# Properties predicted by machine learning for real and hypothetical materials

[ML-DFT-r2SCAN] LiCa2ReO6 (lithium calcium rhenium oxide) in I4/m, tetragonal: static dielectric constant = 23.8
[ML-r2SCAN with hybrid band edges] amorphous Ti0.7Zr0.3O2 on GaN (remark: a learned potential made the glass; this method failed a lab check): electron barrier = 0.72 eV
[ML-DFT-r2SCAN] intermetallic Mo6AlSn in Pm-3, cubic: estimated band gap = 0.00 eV
[an ML model of a learned potential] non-crystalline Ta0.47Si0.36Al0.17O2.15: density = 4.54 g/cm³